ML-r2SCAN+rVV10 predicts that Al(NO3)2F [Fdd2] has a hole effective mass of 11.0 mₑ. ML-r2SCAN+rVV10 with HSE06 band edges gives Pm-3m Na3OCl(110) on a Fm-3m barium fluoride (111) substrate an Ev(film) - Ev(substrate) of 4.55 eV. ML-r2SCAN+rVV10 predicts that Al8 B1 In3 P12 [P1, #1] has a lattice contribution to the thermal conductivity at 300 K (directional average, single isotope per element, r2SCAN + BTE) of 22.3 W/m·K. ML-DFT-HSE06 gives a (010) slab of Mn1 Te3 Tl2 [Cc, #9] (from the bulk band edges) an E_vac − E_VBM of 5.11 eV. ML-r2SCAN+rVV10 predicts that titanium disilicide (010) (C49 type) covered by CuZn(110) (remark: this method failed a lab check) has an interface separation energy of 2.65 J m-2. ML-DFT-r2SCAN predicts that a neutral palladium-site vacancy in Pd5 Sc1 [P6/mmm, #191] (Pd-rich limit) has a formation energy E_f of 0.90 eV. ML-r2SCAN and r2SCAN+rVV10 gives Ga2Se2S [R-3m] a static dielectric constant κ of 15.0. ML-DFT-HSE06 gives In4SnTe5 [I4/mmm] an estimated band gap Eg of 0.00 eV. ML-DFT-r2SCAN gives Sc2MnIn3 [Fmmm] a plasma frequency ωp of 2.92 eV. ML-DFT-r2SCAN gives Cs5 Hf1 Pd6 [P4/ncc, #130] a plasma frequency ωp of 1.99 eV. ML-DFT-r2SCAN predicts that Ag5 B2 [C2/c, #15] has a room-temperature resistivity of 18.4 μΩ·cm. ML-r2SCAN+rVV10 gives C26H34N4O10 [P-1, #2] a ΔHf of -0.36 eV atom⁻¹.